Neural-network predictions for known or invented materials (not calculations)

According to ML-r²SCAN+rVV10 with HSE06 band edges, Sb on Te's site in HgCd7Te8 (F-43m) (remark: further charges may be stable) has a transition level ε(0/-) measured from the VBM of 0.27 eV.